Surrogate-model predictions

Task: estimate the ML-estimated hybrid DFT (HSE06) result for a complex of a substitutional Sr impurity at the Si site and a substitutional Hf impurity at the Si site in β-silicon nitride.
Answer: binding energy (positive if they attract) (Hf_Si(0) + Sr_Si(-2) → Hf_Si–Sr_Si(-2)) 0.31 eV

Q: What does surrogate hybrid DFT (HSE06) give for a complex of the O interstitial and a substitutional Na impurity at the Ga site in gallium phosphide?
A: The binding energy (positive if they attract) (Na_Ga(-1) + O_i(0) → Na_Ga–O_i(-1)) is 0.54 eV.

Task: estimate the surrogate hybrid DFT (HSE06) result for a complex of a substitutional Si impurity at the Hf site and a substitutional P impurity at the O site in baddeleyite-type hafnium oxide.
Answer: binding energy (positive if they attract) (P_O(-1) + Si_Hf(0) → P_O–Si_Hf(-1)) 1.79 eV

Task: estimate the ML-hybrid DFT (HSE06) result for a complex of a substitutional Ba impurity at the Hf site and a substitutional B impurity at the Zr site in ordered Hf0.5Zr0.5O2 in Pc, monoclinic (ordered mixed crystal) (remark: shallow levels aren't counted).
Answer: transition level above valence band (0/-1) 1.11 eV

Task: estimate the ML-predicted hybrid DFT (HSE06) result for a complex of the F interstitial and the Cr interstitial in anatase titanium dioxide (remark: shallow levels aren't counted).
Answer: transition level above valence band (0/-1) 3.6 eV

Q: What does estimated hybrid DFT (HSE06) give for a complex of the vanadium interstitial and a substitutional P impurity at the Zr site in monoclinic zirconia?
A: The binding energy (positive if they attract) (P_Zr(-3) + vanadium_i(0) → P_Zr–vanadium_i(-3)) is 2.12 eV.

Task: estimate the ML-estimated hybrid DFT (HSE06) result for a complex of a substitutional Sc impurity at the Si site and a substitutional O impurity at the C site in 4H-silicon carbide.
Answer: binding energy (positive if they attract) (Fermi level at mid-gap) 2.41 eV

Q: What does ML-hybrid DFT (HSE06) give for a complex of the K interstitial and the Cu interstitial in corundum (alumina) (remark: shallow levels aren't counted)?
A: The transition level above valence band (+3/+2) is 2.33 eV.

Task: estimate the ML-DFT (r2SCAN) result for migration of the Hf_Cu–V_Cu pair in copper.
Answer: migration barrier 0.9 eV

Q: What does estimated hybrid DFT (HSE06) give for a complex of a vacancy and a Ge substitutional in diamond (carbon) (remark: shallow levels aren't counted)?
A: The transition level above valence band (-1/-2) is 3.04 eV.

Task: estimate the ML-hybrid DFT (HSE06) result for a complex of the C interstitial and a substitutional Mo impurity at the Ga site in gallium nitride.
Answer: binding energy (positive if they attract) (Mo_Ga(+1) + C_i(0) → Mo_Ga–C_i(+1)) 1.36 eV

Q: What does ML-hybrid DFT (HSE06) give for Bi on Ge's site next to interstitial Cu in diamond-cubic Ge in Fd-3m (remark: shallow levels aren't counted)?
A: The transition level above valence band (+2/0) is 0.61 eV.

Task: estimate the ML-estimated hybrid DFT (HSE06) result for a complex of a substitutional Sn impurity at the Ti site and a substitutional Ca impurity at the Ti site in antiferrodistortive strontium titanate (remark: shallow levels aren't counted).
Answer: transition level above valence band (0/-2) 0.87 eV

Task: estimate the ML-estimated hybrid DFT (HSE06) result for C on O's site next to Li on Ge's site in rutile GeO2 in P42/mnm.
Answer: binding energy (positive if they attract) (C_O(+2) + Li_Ge(-1) → C_O–Li_Ge(+1)) 5.66 eV

Q: What does ML-estimated hybrid DFT (HSE06) give for a complex of a substitutional Sn impurity at the Al site and a substitutional Hf impurity at the Al site in aluminum nitride?
A: The binding energy (positive if they attract) (Hf_Al(+1) + Sn_Al(-1) → Hf_Al–Sn_Al(0)) is 1.15 eV.

Task: estimate the estimated hybrid DFT (HSE06) result for a complex of a substitutional Si impurity at the Ga site and a substitutional Na impurity at the Ga site in gallium arsenide (remark: shallow levels aren't counted).
Answer: transition level above valence band (0/-1) 0.11 eV

Task: estimate the ML-predicted hybrid DFT (HSE06) result for a complex of a substitutional Sr impurity at the In site and a substitutional As impurity at the In site in indium phosphide.
Answer: binding energy (positive if they attract) (As_In(+2) + Sr_In(-1) → As_In–Sr_In(+1)) 0.89 eV

Task: estimate the surrogate hybrid DFT (HSE06) result for a complex of a substitutional Ta impurity at the Ga site and a substitutional Ge impurity at the Ga site in monoclinic gallium oxide.
Answer: binding energy (positive if they attract) (Ge_Ga(+1) + Ta_Ga(+1) → Ge_Ga–Ta_Ga(+2)) -0.32 eV

Q: What does estimated hybrid DFT (HSE06) give for C on O's site next to Hf on Ce's site in ceria (CeO2) in Fm-3m (remark: shallow levels aren't counted)?
A: The transition level above valence band (+6/+4) is 1.88 eV.

Q: What does ML-hybrid DFT (HSE06) give for In on Mo's site next to Mg on Mo's site in 2H-MoS2 in P63/mmc?
A: The binding energy (positive if they attract) (In_Mo(-1) + Mg_Mo(-1) → In_Mo–Mg_Mo(-2)) is 0.44 eV.

Q: What does ML-estimated hybrid DFT (HSE06) give for a complex of a substitutional Fe impurity at the Sc site and a substitutional F impurity at the O site in cubic scandium oxide (remark: shallow levels aren't counted)?
A: The transition level above valence band (+3/+2) is 0.2 eV.

Task: estimate the ML-estimated hybrid DFT (HSE06) result for a complex of the Cl interstitial and a substitutional Mg impurity at the Si site in zirconium silicate in I41/amd, tetragonal (remark: shallow levels aren't counted).
Answer: transition level above valence band (+2/+1) 0.39 eV

Task: estimate the ML-hybrid DFT (HSE06) result for Pt migration by the interstitial mechanism in Si2N2O in Cmc21 (orthorhombic, charge +2).
Answer: migration barrier 0.89 eV

Task: estimate the ML-estimated DFT (r2SCAN) result for migration of the N_F–V_F pair in orthorhombic yttrium fluoride (q = -1).
Answer: migration barrier 0.91 eV

Task: estimate the ML-hybrid DFT (HSE06) result for Hf on Zn's site next to interstitial Li in wurtzite ZnO in P63mc.
Answer: binding energy (positive if they attract) (Fermi level at mid-gap) -0.93 eV

Task: estimate the surrogate hybrid DFT (HSE06) result for C on S's site next to P on S's site in 2H-WS2 in P63/mmc (remark: shallow levels aren't counted).
Answer: transition level below conduction band (0/-1) 1.16 eV

Task: estimate the ML-hybrid DFT (HSE06) result for a complex of the F interstitial and a substitutional Nb impurity at the In site in cubic indium oxide (remark: shallow levels aren't counted).
Answer: transition level above valence band (+2/+1) 0.3 eV

Q: What does surrogate hybrid DFT (HSE06) give for a complex of a Sn antisite on the O site and a substitutional Ge impurity at the Sn site in rutile tin dioxide in P42/mnm, tetragonal?
A: The binding energy (positive if they attract) (Fermi level at the conduction band's bottom) is 1.21 eV.

Q: What does surrogate DFT (r2SCAN) give for migration of the S_C–V_C pair in rock-salt titanium carbide?
A: The migration barrier is 4.24 eV.

Q: What does surrogate DFT (r2SCAN) give for interstitial Al (Al_i) diffusion in zinc-blende ZnS (q = -1)?
A: The migration barrier is 1.03 eV.

Q: What does ML-hybrid DFT (HSE06) give for a complex of the C interstitial and a substitutional Ti impurity at the Al site in rhombohedral lanthanum aluminate?
A: The binding energy (positive if they attract) (Fermi level at the conduction band's bottom) is 0.65 eV.

Task: estimate the ML-hybrid DFT (HSE06) result for a complex of a substitutional N impurity at the Si site and a substitutional B impurity at the Si site in zinc-blende Si0.5Ge0.5 (ordered mixed crystal).
Answer: binding energy (positive if they attract) (between neutral defects) 0.7 eV